## HfGe2 on GaP(110)
ML-r²SCAN results
interface energy: 0.6 J/m²